1. In₂LaNpO₄ (No. 123): ML-r²SCAN energy of formation -2.53 eV per atom
2. InPt₆Ta (No. 123): ML-r²SCAN energy of formation -0.65 eV per atom